Note: every value here is a machine-learned estimate of the named method's result; none was calculated or measured. Some random noise has been added.

For a system consisting of Cu on Cd's site next to Se on Te's site in zinc-blende CdTe (F-43m), the estimated HSE06 binding energy of the complex for neutral defects (isolated defects minus complex) is -0.16 eV.
[estimated HSE06] The binding energy (positive if they attract) (between neutral defects) for Bi on O's site next to interstitial O in hexagonal La2O3 (P-3m1) is about 0.74 eV.
Entry for an interstitial gold atom paired with an interstitial gold atom (Au_i–Au_i) in α-quartz GeO2: estimated HSE06 binding energy of the complex for neutral pair from neutral constituents (isolated defects minus complex) = 0.26 eV.
The binding energy of the complex (isolated defects minus complex) for neutral pair from neutral constituents obtained with estimated HSE06 for Ga on Sc's site next to interstitial N in cubic Sc2O3 (Ia-3) is 1.1 eV.
At the estimated HSE06 level, the binding energy (neutral pair from neutral constituents, positive if bound) for the C–vacancy complex (C_i–V_O) in C-type yttrium sesquioxide is about 4.5 eV.
We consider a vacancy–O defect pair (V_W–O_i) in 2H-tungsten(IV) selenide, for which the estimated HSE06 E_b (neutral pair from neutral constituents, positive if bound) is 0.2 eV.
The binding energy (positive if they attract) (between neutral defects) that estimated HSE06 assigns to Si on S's site next to Si on W's site in 2H-WS2 (P63/mmc) is 1.0 eV.
The short answer is that the estimated HSE06 binding energy (positive if they attract) (between neutral defects) for a pair made of a substitutional boron impurity and a substitutional chlorine impurity (B(C)–Cl(C)) in diamond (carbon) is 7.8 eV.
Note on P on B's site next to interstitial O in BN (F-43m): complex binding energy (neutral defects, energy cost of separating the pair) with estimated HSE06 is 3.0 eV.
The predicted pairing energy for neutral pair from neutral constituents (positive if bound) for H on N's site next to interstitial Na in wurtzite GaN (P63mc), using estimated HSE06, is 2.80 eV.
For reference, the estimated HSE06 binding energy (positive if they attract) (between neutral defects) for a defect pair of Br replacing O and Se replacing O in zircon-type hafnium orthosilicate is 0.0 eV.
At the estimated HSE06 level, the binding energy of the complex (neutral defects, isolated defects minus complex) for a complex of a hydrogen atom occupying a tellurium lattice site and a hafnium interstitial defect in zinc-blende cadmium(II) telluride is about 1.6 eV.
Checked the estimated HSE06 association energy (neutral pair from neutral constituents, isolated defects minus complex) for the silicon-indium pair (Si_Te–In_Zn) in zinc-blende ZnTe and got about 2.3 eV.
For Re on Mg's site next to interstitial Fe in MgO (Fm-3m), the binding energy (positive if they attract) (between neutral defects) expected from estimated HSE06 is 2.7 eV.
As for the Ag–Au complex (Ag_{i}–Au_{i}) in ordered Hf0.5Zr0.5O2 (Pc, an ordered alloy), the binding energy of the complex (neutral defects, positive = bound) with estimated HSE06 comes out at 3.1 eV.
As for V$_\text{Cu}$–W$_\text{Cu}$ in Cu$_2$O (Pn$\bar{3}$m), the pair binding energy (energy released on pairing) for neutral defects with estimated HSE06 comes out at 2.4 eV.
